Ge27Si19Se54 glass by ML-r2SCAN+D3 (remark: a learned potential made the glass) → estimated E_g excluding tail states 1.74 eV